an ML model of the study of adsorption in HSE06 (starting from r2SCAN's structures) predicts that the (310) surface of Mn3As in Pm-3n has a ΔE_H* (HSE06) of -0.6 eV. an ML model of the study of adsorption in HSE06 (starting from r2SCAN's structures) gives the (011) surface of ZrRu2O7 in P21/c a NH3 adsorption energy (HSE06) of -1.5 eV. ML-r2SCAN meta-GGA gives a (310) slab of HfNi8InGa6 in Pm-3m a ΔE_N* (r2SCAN) of -1.1 eV. ML-r2SCAN meta-GGA gives the (10-17) surface of Mo2CH in R-3m a ΔE_S* (r2SCAN) of -2.4 eV. an ML model of the study of adsorption in HSE06+D4 (starting from r2SCAN's structures) gives a (001) slab of CsMn2P2 in I4/mmm an energy of adsorption of hydrogen from D4-corrected HSE06 of 0.2 eV. an ML model of the study of adsorption in HSE06+D4 (starting from r2SCAN's structures) gives a (110) slab of SrCa2ZrO5 in C2/c an energy of adsorption of fluorine from D4-corrected HSE06 of 0.2 eV. ML-RPBE predicts that a (101) slab of CeBeAl31Ni2As34 in P4/nmm has a RPBE-calculated hydrogen adsorption energy ΔE_H* of -0.4 eV. ML-r2SCAN meta-GGA predicts that the (11-20) surface of Ga3In3Sn2 in R3m has a ΔE_H* (r2SCAN) of 0.3 eV. ML-RPBE predicts that a (101) slab of Ba2IrO4 in I4/mmm has a RPBE-calculated carbon adsorption energy ΔE_C* of 3.0 eV. ML-RPBE predicts that the (01-12) surface of BaRe6O12 in R-3 has a RPBE-calculated hydrogen adsorption energy ΔE_H* of -0.3 eV. an ML model of the study of adsorption in HSE06 (starting from r2SCAN's structures) predicts that the (100) surface of NiPd6Zn2 in Fmmm has a ΔE_H* (HSE06) of -0.6 eV. ML-r2SCAN meta-GGA gives a (110) slab of CdSiSb2 in I-42d a ΔE_Cl* (r2SCAN) of -1.0 eV. an ML model of the study of adsorption in HSE06+D4 (starting from r2SCAN's structures) gives a (112) slab of SrPd2Sb in Pnma an energy of adsorption of hydrogen from D4-corrected HSE06 of -0.5 eV. ML-r2SCAN meta-GGA gives the (111) surface of PaZn3 in Pm-3m a ΔE_F* (r2SCAN) of -2.2 eV. ML-RPBE predicts that a (031) slab of Hf2TaGe6 in C222 has an adsorption energy of OH calculated with the RPBE functional of -1.2 eV. ML-RPBE predicts that the (001) surface of Sc4COS2 in P2/m has an adsorption energy of OH calculated with the RPBE functional of -1.9 eV. ML-RPBE predicts that the (112) surface of WGaHf6 in P4/mmm has a RPBE-calculated sulfur adsorption energy ΔE_S* of -3.3 eV. ML-r2SCAN meta-GGA gives the (112) surface of Zn2TeO5 in C2/c a *H2O adsorption energy ΔE from r2SCAN of -1.1 eV. ML-r2SCAN meta-GGA predicts that a (101) slab of Sc2AgSe in Cmcm has a *CO adsorption energy ΔE from r2SCAN of -1.8 eV. ML-r2SCAN meta-GGA gives the (0001) surface of Ni3Sn in P63/mmc a *OOH adsorption energy ΔE from r2SCAN of 3.3 eV. ML-r2SCAN meta-GGA gives the (10-1) surface of Ag11V4O16 in P1 a ΔE_C* (r2SCAN) of 3.6 eV. ML-r2SCAN meta-GGA gives the (100) surface of PtPS in P213 a *CO adsorption energy ΔE from r2SCAN of -0.7 eV. ML-BEEF-vdW, on RPBE's structures predicts that a (11-1) slab of Au4ZnAl in C2/c has an adsorption energy ΔE_C calculated with the BEEF-vdW functional of 3.9 eV. ML-r2SCAN meta-GGA gives a (301) slab of ZrPd2Cu in I4/mmm a ΔE_H* (r2SCAN) of -0.6 eV.